Task: estimate the ML-DFT-r2SCAN result for Ba3Mg3Al8 in Immm, #71.
Answer: r.m.s. Fermi speed 5.21 ×10⁵ m/s

Q: What does ML-r²SCAN+U give for SrMn3Ga4O12 in Im-3, #204?
A: The r.m.s. Fermi speed is 1.12 ×10⁵ m/s.

Q: What does ML-DFT-r2SCAN give for Zn4InGd3 in R3, #146?
A: The r.m.s. Fermi speed is 3.44 ×10⁵ m/s.

Task: estimate the ML-DFT-r2SCAN result for SrMg4Al6 in P-6m2, #187.
Answer: r.m.s. Fermi speed 6.94 ×10⁵ m/s

Task: estimate the ML-DFT-r2SCAN result for Mg3Cu8Sn in R3m.
Answer: r.m.s. Fermi speed 6.41 ×10⁵ m/s

Q: What does ML-DFT-r2SCAN give for MnPdRh in Imm2, #44?
A: The r.m.s. Fermi speed is 3.08 ×10⁵ m/s.

Task: estimate the ML-DFT-r2SCAN result for Hf4RhGa3 in Pmm2, #25.
Answer: r.m.s. Fermi speed 3.62 ×10⁵ m/s

Q: What does ML-DFT-r2SCAN give for CrNi2Ag in P4/mmm, #123?
A: The r.m.s. Fermi speed is 3.32 ×10⁵ m/s.

Q: What does ML-DFT-r2SCAN give for ZrPd2Al5 in Fmmm, #69?
A: The r.m.s. Fermi speed is 5.94 ×10⁵ m/s.

Q: What does ML-DFT-r2SCAN give for TbFeK in P63mc, #186?
A: The r.m.s. Fermi speed is 2.35 ×10⁵ m/s.

Task: estimate the ML-DFT-r2SCAN result for Al7Cr28In11SiC14 in P-6m2, #187.
Answer: r.m.s. Fermi speed 2.36 ×10⁵ m/s

Task: estimate the ML-DFT-r2SCAN result for CaRu2AsN in Cmcm, #63.
Answer: r.m.s. Fermi speed 4.03 ×10⁵ m/s

Task: estimate the ML-DFT-r2SCAN result for BSb in Pm-3m, #221.
Answer: r.m.s. Fermi speed 8.4 ×10⁵ m/s

Task: estimate the ML-DFT-r2SCAN result for Hf4InSiC2 in P-6m2, #187.
Answer: r.m.s. Fermi speed 5.69 ×10⁵ m/s

Task: estimate the ML-DFT-r2SCAN result for Y3Pd4Si4 in Ima2, #46.
Answer: r.m.s. Fermi speed 3.46 ×10⁵ m/s

Q: What does ML-DFT-r2SCAN give for Zr8NiB4 in I4/m, #87?
A: The r.m.s. Fermi speed is 2.26 ×10⁵ m/s.